Rough figures, taken from calculations and perturbed at random

monoclinic HfO2 (P21/c), W on Hf's site next to Zr on Hf's site
functional: approximate HSE06
complex binding energy (neutral pair from neutral constituents, > 0 is attractive): -0.05 eV